Surrogate-model predictions

Crystal  Method  Remark  Interfacial work of separation [J/m²]
tetragonal iron platinum (001) deposited on orthorhombic indium phosphate (010)  ML-predicted r2SCAN+rVV10  this method failed a lab check: work of separation  1.6
R-3m KDyS2(10-14) on Fm-3m SnF3(110)  ML-predicted r2SCAN+rVV10  -  0.62
Cmmm BiTi8O7(010) on P4/nmm BiOF(001)  ML-predicted r2SCAN+rVV10  this method failed a lab check: work of separation  0.85
orthorhombic Nb<sub>2</sub>B<sub>3</sub> (010) deposited on monoclinic tantalum trisulfide (10-1)  ML-predicted r2SCAN+rVV10  -  2.55
monoclinic tantalum diantimonide (20-1) deposited on wurtzite copper(I) iodide (11-20)  ML-predicted r2SCAN+rVV10  this method failed a lab check: work of separation  0.39
cubic Mo<sub>3</sub>Ge (100) deposited on tetragonal niobium arsenide (001)  ML-predicted r2SCAN+rVV10  -  5.15
hexagonal vanadium diboride (10-11) deposited on antifluorite sodium oxide (111)  ML-predicted r2SCAN+rVV10  this method failed a lab check: work of separation  0.6
P4/nmm AgLaOS(001) on R-3m RbYS2(0001)  ML-predicted r2SCAN+rVV10  -  0.87
γ′-Cu<sub>3</sub>Al (001) deposited on rhombohedral nickel(II) sulfide (10-11)  ML-predicted r2SCAN+rVV10  -  2.02
P42/mnm TaO2(100) on P63/mmc LiNbO2(0001)  ML-predicted r2SCAN+rVV10  this method failed a lab check: work of separation  1.15
Pm-3m TmTl(110) on Pm-3m NbRh3(110)  ML-predicted r2SCAN+rVV10  -  3.95
cubic vanadium nitride (100) deposited on cubic praseodymium nitride (100)  ML-predicted r2SCAN+rVV10  this method failed a lab check: work of separation  1.22
orthorhombic ruthenium diboride (110) deposited on cubic Co<sub>2</sub>MnGa (110)  ML-predicted r2SCAN+rVV10  -  4.39
aluminum (001)/Hf-terminated strontium hafnate (010)  ML-predicted r2SCAN+rVV10  this method failed a lab check: a work of adhesion's change between two substrates  1.21
F-43m AlSb(110) on Fm-3m NiO(100)  ML-predicted r2SCAN+rVV10  -  0.72
fcc gold (100) deposited on tetragonal CsAgO (110)  ML-predicted r2SCAN+rVV10  this method failed a lab check: work of separation  0.66
cubic TaIr<sub>3</sub> (110) deposited on trigonal discandium carbide (01-11)  ML-predicted r2SCAN+rVV10  -  4.12
β-Ta<sub>2</sub>N (0001) deposited on zircon-type tantalum borate (110)  ML-predicted r2SCAN+rVV10  this method failed a lab check: work of separation  3.17
rhombohedral Pd<sub>20</sub>Te<sub>7</sub> (01-12) deposited on cubic barium oxide (100)  ML-predicted r2SCAN+rVV10  this method failed a lab check: work of separation  0.93
chromium (110)/Mo-terminated molybdenum diboride (0001)  ML-predicted r2SCAN+rVV10  this method has passed no lab check, and failed one on pairs that react  4.71
cubic cadmium telluride (111)B deposited on trigonal CaMg<sub>2</sub>Sb<sub>2</sub> (0001)  ML-predicted r2SCAN+rVV10  -  0.84
rutile iridium oxide (110) deposited on layered antiperovskite Na<sub>4</sub>OI<sub>2</sub> (001)  ML-predicted r2SCAN+rVV10  this method failed a lab check: work of separation  0.77
face-centered cubic silver (111) deposited on orthorhombic TlAgTe (001)  ML-predicted r2SCAN+rVV10  this method failed a lab check: work of separation  1.14
rhombohedral diyttrium carbide (0001) deposited on hexagonal titanium (10-10)  ML-predicted r2SCAN+rVV10  -  2.54